Estimates from a network trained on simulations.

Compound	Space group	Method	Estimated band gap [eV]
Hf3Zn6Ir2Pt3	Cm	ML-r²SCAN	0.00
Zr4GeN3	Cmcm	ML-r2SCAN+rVV10	0.00